Estimated by a model fitted to DFT

formula, symmetry, system, functional, remark, result
zinc-blende InP, F4̄3m, Co-Ag pair (Coᵢ–Ag_In), surrogate HSE06, -, pairing energy for Ag_In⁻ + Coᵢ⁺ -> (Ag_In-Coᵢ)⁰ (positive means attraction) 1.22 eV
zircon-type HfSiO₄, -, Sb-S pair (Sb_Si–S_O), ML-estimated HSE06, shallow levels aren't counted, (-/3-) defect level below the bottom of the conduction band 0.48 eV